Y4ZrV2RuO14 [Pnma, #62] was studied in ML-r2SCAN+SOC, where its SOC-induced conduction-band spin splitting equals 0.0 meV.